Estimates from a network trained on simulations for real and hypothetical materials.

compound, symmetry, case, method, remark, result
orthorhombic strontium neodymium gallium oxide (SrNdGaO4), "P2_12_12_1, orthorhombic", -, ML-r²SCAN+rVV10, -, incompressibility 127 GPa
GaN(0001)–Cd interface, -, -, ML-r2SCAN, -, interface energy 1.2 J m⁻²
monolayer h-BN on Fe(100), -, -, ML-r²SCAN+rVV10, -, W_ad (unrelaxed) 0.8 J m⁻²
Y2HgS4, Fd-3m, "(110) surface, from the bulk band edges", ML-HSE06, -, E_vac − E_VBM 6.2 eV
AgP2AuO8, Pccn, -, ML-HSE06, -, estimated energy band gap 1.9 eV
triclinic Li7CuSi4O12, "P1, triclinic", -, ML-r2SCAN, -, ε_s 7
non-crystalline La0.45Hf0.38Al0.17O1.69, -, -, ML-r2SCAN, a learned potential made the glass, DC dielectric constant 20
amorphous Ga86Mg14 oxide, -, -, ML-r²SCAN+rVV10, a learned potential made the glass, density 5.0 g/cm³
bilayer MgAsSe3, -, -, ML-r²SCAN+rVV10, this method failed a lab check, work of separation 0.24 J m⁻²
rhombohedral Ca3La2Ni7 intermetallic, "R3m, rhombohedral", -, ML-r²SCAN+rVV10, -, incompressibility 66 GPa
BiOBr monolayer on a RuAl(110) electrode, -, -, ML-r²SCAN+rVV10, -, W_ad (unrelaxed) 0.5 J m⁻²
monoclinic K2Rb5Tl3Hg5Br20, "P2_1/m, monoclinic", -, ML-r²SCAN+rVV10, -, electron band mass 0.8 m_e
rhombohedral silver iridium telluride (AgIrTe2), "R-3m, rhombohedral", -, ML-r²SCAN+rVV10, -, estimated energy band gap 0.1 eV
tetragonal sodium aluminum silicide (NaAlSi), "P4/nmm, tetragonal", (101)-oriented surface, ML-r²SCAN+rVV10, -, γ_surf 0.6 J m⁻²
non-crystalline Ge0.51Te0.11Se0.24S0.14, -, -, ML-r²SCAN with HSE06's shift, a learned potential made the glass; this method failed a lab check, estimated Tauc bandgap E_g 0.7 eV
MgSnS3, R-3, -, ML-r2SCAN, -, r2SCAN-calculated ε_inf 6.4
CoIn2Te4, I-42m, (001) surface, ML-r²SCAN+rVV10, -, E_vac − E_VBM 5.3 eV
tetragonal zinc zirconium nitride (ZnZrN2), "I4_1/amd, tetragonal", "Eu-for-Zn substitution (EuZn), under the most favorable growth conditions for the defect", ML-r²SCAN with HSE06 band edges, further charges may be stable, formation energy for E_F in the middle of the band gap 0.8 eV
LaCd2, Imma, -, ML-r2SCAN, -, estimated energy band gap 0.0 eV
"non-crystalline Si–B (23 at.% Si and 77 at.% B, ρ = 2.897 g/cm³)", -, -, ML-r²SCAN+rVV10, a learned potential made the glass, Young's modulus of elasticity 329 GPa
orthorhombic thallium lithium titanium selenide (Tl2Li2TiSe4), "Pbam, orthorhombic", -, ML-r²SCAN+rVV10, -, electron band mass 1.7 m_e
monoclinic thallium actinium tin oxide (TlAcSnO3), "C2/m, monoclinic", -, ML-r2SCAN, -, electron band mass 0.5 m_e
monoclinic C26H20N6O12, "P2/m, monoclinic", -, ML-HSE06, -, estimated energy band gap 2.9 eV
"ZrSe3(001)/Bi2O2Se(103), coincidence cell 2", -, -, ML-r²SCAN+rVV10 with HSE06 band edges, -, valence band offset ΔE_v (positive if lower in Bi2O2Se) -0.2 eV
orthorhombic barium tantalum oxide (Ba5Ta2O10), "Cmc2_1, orthorhombic", -, ML-r2SCAN, without LO-TO splitting, highest Γ-point phonon frequency 805 cm⁻¹
MoWNi, C2/m, -, ML-r2SCAN, -, Drude plasma frequency 4.9 eV
Nb3La/Al2O3 gate stack, -, -, ML-r2SCAN, a learned potential made the glass; this method failed a lab check, "Φ_m,eff 3.4 eV"
monoclinic CaIn2TeSe6, "C2/m, monoclinic", -, ML-r²SCAN and r²SCAN+rVV10, -, ε_s 23
Ba0.5Pb0.5Zr0.5Sn0.5O3/PbHf0.5Ge0.5O3 (substrate: PrScO3(001)), -, -, an ML model of a dielectric-dependent hybrid+SOC, this method failed a lab check, conduction band offset ΔE_c (positive if lower in Ba0.5Pb0.5Zr0.5Sn0.5O3) -0.7 eV
tetragonal silver manganese oxide (Ag2Mn4O9), "I-42d, tetragonal", -, ML-HSE06, -, estimated energy band gap 1.7 eV
Hf6BTeC4, Fm-3m, (221) surface, ML-r2SCAN, -, WF 3.5 eV
orthorhombic Mg3Ge6Mo4N16, "Amm2, orthorhombic", "neutral N vacancy (VN), under nitrogen-rich conditions", ML-r2SCAN, -, formation enthalpy 1.5 eV